Estimates for ideal, clean interfaces

When a hexagonal SrCuAs (0001)/PuBr3-type DyCl₃ (001) junction is calculated with surrogate r²SCAN+rVV10, the work of separation is 0.73 J m-2.
We ran surrogate r²SCAN+rVV10 on a hexagonal Hf₅Ge₃ (0001)/α-Ti₃SiC₂ (0001) junction and found that its work of separation is 4.2 J m-2.
When a tetragonal Pd₄Se (100)/cubic HfW₂ (110) junction is calculated with surrogate r²SCAN+rVV10, the work of separation is 5.3 J m-2.
We ran surrogate r²SCAN+rVV10 on a tetragonal NbRu (101)/TaN (112̄0) (P6̄m2) junction and found that its work of separation is 4.23 J m-2.
We ran surrogate r²SCAN+rVV10 on I4/mmm SrGa4(103) on Pnma IrSi(011) and found that its work of separation is 2.26 J m-2.
When a cubic CdTe (100)/cubic RuSi (100) junction is calculated with surrogate r²SCAN+rVV10, the work of separation is 1.23 J m-2.
When a Nowotny–Juza LiZnN (110)/orthorhombic ScAlN₂ (010) [wurtzite (10-10)] junction is calculated with surrogate r²SCAN+rVV10, the work of separation is 2.29 J m-2.
We ran surrogate r²SCAN+rVV10 on a cubic Cu₃Au (111)/cubic MgAg (110) junction and found that its work of separation is 2.6 J m-2.
When a cubic HfRu (100)/trigonal Ag₂BaS₂ (0001) junction is calculated with surrogate r²SCAN+rVV10 (remark: this method failed a lab check: work of separation), the work of separation is 2.03 J m-2.
We ran surrogate r²SCAN+rVV10 on a cubic Cu₃Au (111)/cubic YZn (111) junction and found that its work of separation is 3.25 J m-2.
When a hexagonal NiSb (101̄0)/tetragonal Nb₃B₂ (100) junction is calculated with surrogate r²SCAN+rVV10, the work of separation is 2.71 J m-2.
We ran surrogate r²SCAN+rVV10 on a cubic TaN (100)/tetragonal CoSn₂ (100) junction and found that its work of separation is 1.47 J m-2.
We ran surrogate r²SCAN+rVV10 on an antifluorite Ir₂P (111)/cubic K₂Se (111) junction (remark: this method failed a lab check: work of separation) and found that its work of separation is 0.6 J m-2.
We ran surrogate r²SCAN+rVV10 on a hexagonal Mg (0001)/tetragonal FePt (001) junction and found that its work of separation is 3.27 J m-2.
When P-3m1 SnSe2(0001) on F-43m GaN(111)A is calculated with surrogate r²SCAN+rVV10, the work of separation is 1.11 J m-2.
We ran surrogate r²SCAN+rVV10 on a hexagonal Y₅Ge₃ (101̄0)/cubic Laves phase ScNi₂ (111) junction and found that its work of separation is 3.24 J m-2.
We ran surrogate r²SCAN+rVV10 on a trigonal SrSb₂O₆ (101̄2)/tetragonal Cu₂WS₄ (001) junction and found that its work of separation is 0.3 J m-2.
We ran surrogate r²SCAN+rVV10 on a cubic ThN (111)/trigonal IrGe₄ (0001) junction and found that its work of separation is 3.5 J m-2.
When a cubic ZrN (100)/tetragonal PdHg (101) junction is calculated with surrogate r²SCAN+rVV10, the work of separation is 2.08 J m-2.
When YB₂ (101̄1) covered by Rh (001) is calculated with surrogate r²SCAN+rVV10 (remark: this method has passed no lab check, and failed one on pairs that react), the work of separation is 4.44 J m-2.
We ran surrogate r²SCAN+rVV10 on Cmcm ScGe(111) on P63/mmc Ti2GaC(0001) and found that its work of separation is 3.38 J m-2.
When Fm-3m Li2Te(110) on P-3m1 CaMg2N2(10-11) is calculated with surrogate r²SCAN+rVV10, the work of separation is 0.51 J m-2.
We ran surrogate r²SCAN+rVV10 on a trigonal TiTe₂ (0001)/B2 TbZn (100) junction and found that its work of separation is 1.9 J m-2.
We ran surrogate r²SCAN+rVV10 on a tetragonal PdHg (111)/tetragonal Sr₂TiO₄ (001) junction (remark: this method failed a lab check: work of separation) and found that its work of separation is 1.04 J m-2.
We ran surrogate r²SCAN+rVV10 on a cubic TiPtGe (100)/tetragonal TlInSe₂ (211) junction and found that its work of separation is 1.3 J m-2.
When a hexagonal CuS (0001)/cubic LaSn₃ (100) junction is calculated with surrogate r²SCAN+rVV10, the work of separation is 2.01 J m-2.
When Cmcm FeAl6(001) on Pm-3m TiTc(111) is calculated with surrogate r²SCAN+rVV10, the work of separation is 4.82 J m-2.
We ran surrogate r²SCAN+rVV10 on a trigonal Li₂CeP₂ (0001)/rhombohedral ZnTiO₃ (101̄4) junction and found that its work of separation is 0.76 J m-2.
When a tetragonal MoO₂ (001)/HfO₂ (001) (Pbca) junction is calculated with surrogate r²SCAN+rVV10 (remark: this method failed a lab check: work of separation), the work of separation is 2.23 J m-2.
When a tetragonal MnF₂ (110)/SiO₂ (100) (P4₁2₁2) junction is calculated with surrogate r²SCAN+rVV10, the work of separation is 1.87 J m-2.
We ran surrogate r²SCAN+rVV10 on P6/mmm YSi2(11-20) on Fm-3m CdF2(111) (remark: this method failed a lab check: work of separation) and found that its work of separation is 0.92 J m-2.
When a Td-TaIrTe₄ (001)/CsCl-type VTc (111) junction is calculated with surrogate r²SCAN+rVV10, the work of separation is 1.81 J m-2.